We used a machine-learned model to estimate what the named method would give for every value below; these are not calculations or measurements. Some random noise has been added.

For wurtzite BeO containing substitutional Cd on the Be site and a single Zr atom replacing Be as nearest neighbours (remark: all defects neutral), the pairwise binding energy at the ML-estimated HSE06 level of theory is 1.02 eV.
This section concerns one Te atom in place of a host S atom and a vacant Zn site in adjacent positions in the ZnS (F-43m) lattice (remark: all defects neutral), whose pairwise binding energy in ML-estimated HSE06 is 1.0 eV.
Note on the 1NN complex of substitutional Na on the Ge site with a single Cr atom replacing Ge in quartz-type GeO2 (remark: all defects neutral): defect-pair binding energy with ML-estimated HSE06 is 2.4 eV.
For reference, the ML-estimated HSE06 neutral binding energy (referenced to the two isolated neutral defects, positive if pairing is favoured) for an interstitial W atom as a nearest neighbour of the Ba_Al substitutional defect in Al2O3 (C2/m) is 5.16 eV.
In ML-estimated HSE06, the pairwise binding energy associated with a complex of one C atom in place of a host O atom and Br occupying one O site at nearest-neighbour separation in MgO (Fm-3m) (remark: all defects neutral) is 4.52 eV.
Going by ML-estimated HSE06, the pair binding energy (neutral charge states, negative if unbound) for C at an interstitial site in the first coordination shell of one Cl atom in place of a host N atom in BN (F-43m) should be 2.7 eV.
For reference, the ML-estimated HSE06 pairwise binding energy for the Cu interstitial as a nearest neighbour of an interstitial Al atom in polar orthorhombic HfO2 (remark: all defects neutral) is 0.17 eV.
We consider SrTiO3 (I4/mcm) with the Zr interstitial sitting right next to P on the O sublattice, for which the ML-estimated HSE06 pair binding energy (energy of the isolated neutral defects minus that of the neutral pair) is 3.7 eV.
With exchange and correlation described by ML-estimated HSE06, the neutral-state binding energy for the nearest-neighbour pair of the Sc-on-Mo substitution and C at an interstitial site in MoS2 (P63/mmc) is about 1.0 eV.
Method: ML-estimated HSE06; property: neutral binding energy (referenced to the two isolated neutral defects, positive if pairing is favoured); structure: the nearest-neighbour pair of the Ta_i defect and one Fe atom in an interstitial position in wurtzite ZnO; value: 1.5 eV.
